# Machine-learning estimates (not calculations)

Calculations on the Fe(110)/CaMoO4(001) interface with ML-r²SCAN+rVV10 with HSE06 band edges yield an electron barrier of 0.69 eV. Calculations on the Ru(0001)/Zr-ended CaZrO3(010) interface with ML-r²SCAN+rVV10 with HSE06 band edges yield an electron barrier of 2.37 eV. Calculations on the Cu3Au(111)/baddeleyite-structured ZrO2(001) interface with ML-r²SCAN+rVV10 with HSE06 band edges yield an electron barrier of 1.35 eV. With ML-r²SCAN+rVV10 with HSE06 band edges, we obtain for the W(110)/Hf-ended SrHfO3(010) interface an electron barrier of 2.07 eV. Calculations on the Cu(001)/NaTaO3(010) interface with ML-r²SCAN+rVV10 with HSE06 band edges yield an electron barrier of 0.40 eV. Calculations on the AgMg(110)/rutile-structured GeO2(110) interface with ML-r²SCAN+rVV10 with HSE06 band edges yield an electron barrier of 0.43 eV. Calculations on the Au(001)/GaN(10−10) interface with ML-r²SCAN+rVV10 with HSE06 band edges yield an electron barrier of 1.61 eV. Calculations on the TiN(001)/GaN(11−20) interface with ML-r²SCAN+rVV10 with HSE06 band edges yield an electron barrier of 0.78 eV. Calculations on the RuAl(110)/Na2O(110) interface with ML-r²SCAN+rVV10 with HSE06 band edges yield an electron barrier of 0.48 eV. Calculations on Co(0001) on LiGaO2(100) (β-NaFeO2 structure) with ML-r²SCAN+rVV10 with HSE06 band edges yield an electron barrier of 1.72 eV. With ML-r²SCAN+rVV10 with HSE06 band edges, we obtain for the CuZn(110)/LiAlO2(100) interface an electron barrier of 2.64 eV. Calculations on the Pd(111)/Ca-ended CaTiO3(010) interface with ML-r²SCAN+rVV10 with HSE06 band edges yield an electron barrier of 1.73 eV. Calculations on the Tl(0001)/Sr-ended SrZrO3(101) interface with ML-r²SCAN+rVV10 with HSE06 band edges yield an electron barrier of 2.11 eV. Calculations on the Sb(0001)/ZnF2(100) interface with ML-r²SCAN+rVV10 with HSE06 band edges yield an electron barrier of 0.60 eV. Calculations on the Ni(111)/YAlO3(010) interface with ML-r²SCAN+rVV10 with HSE06 band edges yield an electron barrier of 4.12 eV. With ML-r²SCAN+rVV10 with HSE06 band edges, we obtain for the Ga(010)/Nb2O5(100) interface an electron barrier of 0.27 eV. Calculations on the TiN(001)/LaGaO3(100) interface with ML-r²SCAN+rVV10 with HSE06 band edges yield an electron barrier of 1.27 eV. Calculations on the Ni(111)/KBr(110) interface with ML-r²SCAN+rVV10 with HSE06 band edges yield an electron barrier of 2.10 eV. Calculations on Fe(110) on LiAlO2(100) (γ-LiAlO2 structure) with ML-r²SCAN+rVV10 with HSE06 band edges yield an electron barrier of 2.34 eV. Calculations on the Cr(110)/4H-structured SiC(11−20) interface with ML-r²SCAN+rVV10 with HSE06 band edges yield an electron barrier of 1.35 eV. With ML-r²SCAN+rVV10 with HSE06 band edges, we obtain for W(110) on MgCO3(10−14) (calcite structure) an electron barrier of 2.47 eV. With ML-r²SCAN+rVV10 with HSE06 band edges, we obtain for the Pt3Sn(111)/MgWO4(010) interface an electron barrier of 1.31 eV. With ML-r²SCAN+rVV10 with HSE06 band edges, we obtain for Os(0001) on Sr2TiO4(001) (K2NiF4 structure) an electron barrier of 1.01 eV. With ML-r²SCAN+rVV10 with HSE06 band edges, we obtain for the Pb(111)/LiNbO3(11−20) interface an electron barrier of 0.63 eV.